| formula | space group | functional | birefringence |
|---|---|---|---|
| K(C2H5O2N)(NO3) | Cc | ML-r2SCAN | 0.11 |
| CuTa₄BS₆O₂ | Cmc2₁ | ML-HSE06+D3, of the electrons alone, at long wavelengths | 0.32 |
| In₂O₂F₃ | Cc | ML-r2SCAN+U and HSE06 | 0.10 |
| Sr8Lu3Ni8Bi3O28 | R3 | ML-r2SCAN+U and HSE06 | 0.03 |
| Si₆Ge₄Bi₄MoO₁₈ | C2/c | ML-PBEsol+U | 0.24 |
| ZnBa₂AsN | P2₁/m | ML-HSE06 | 0.52 |
| InSiTe₃ | P-31m | ML-r2SCAN and r2SCAN+rVV10 | 0.75 |
| Mn₃Si₂As₂S₉ | P2₁ | ML-r2SCAN+rVV10 and HSE06 | 0.18 |
| V₂O₅ | C2/c | ML-r2SCANh, of the electrons alone, at long wavelengths | 0.56 |
| Co₃Mn₃Y₂Dy₄O₁₈ | P2₁/c | ML-r2SCAN+U and HSE06 | 0.07 |
| InScCa₂O₅ | Cmc2₁ | ML-HSE06 | 0.07 |
| Ag₂SrBaP₂ | P-3m1 | ML-HSE06 | 0.56 |
| SnCoFeNa₂F₁₀ | P2₁ | ML-r2SCAN+U and HSE06 | 0.02 |
| ZnCaB₂O₅ | P2₁/c | ML-r2SCAN | 0.06 |
| CuGeIrS4 | Imma | ML-HSE06 | 0.09 |
| CrMgSi₂O₆ | Pbca | ML-r2SCAN+U and HSE06 | 0.02 |
| AgInFe₂O₈ | Cm | ML-PBEsol+U | 0.76 |
| Mg2TeMoO8 | P-4n2 | ML-HSE06 | 0.09 |
| Li2AuAlF6 | C2/m | ML-r2SCAN | 0.35 |
| InCuSeS | Cc | ML-r2SCAN | 0.07 |
| Be₃PrAcBa₂O₈ | P2₁/c | ML-r2SCAN, of the electrons alone, at long wavelengths | 0.03 |
| Fe₂AgO₄ | I-42d | ML-HSE06 | 0.13 |
| InTmTeO₆ | P-31c | ML-HSE06 | 0.09 |
| Pt₂CaO₅ | C2/c | ML-r2SCAN | 0.35 |